Q: What does ML-r2SCAN+rVV10 give for SrLi2SnSeS3 (P1, #1)?
A: The electron density of states mass is 0.7 m_e.

Task: estimate the ML-r2SCAN result for Y2S2Ga (C2/c).
Answer: reflectance (450 nm) 31 %

Task: estimate the ML-r2SCAN result for ScV4Mo5 (P4/mmm, #123).
Answer: colour CIELAB (L*) 82

Task: estimate the ML-r2SCAN result for AsRhO2 (R-3m, #166).
Answer: states at Fermi level with spin-orbit coupling 0.28 per eV per atom

Task: estimate the ML-r2SCAN result for HgZnSe2 (Cm, #8).
Answer: Young's modulus 53 GPa

Q: What does ML-r2SCAN give for Mg2Rh3CuSb4 (P-4m2, #115)?
A: The least unscreened plasma energy over polarisations is 3.8 eV.

Task: estimate the ML-r2SCAN result for SrCaLu2Si8N14 (P-1, #2).
Answer: electron density of states mass 1.0 m_e

Task: estimate the ML-r2SCAN result for CaTiHgS4 (Im-3m, #229).
Answer: r2SCAN gap without the coupling 1.4 eV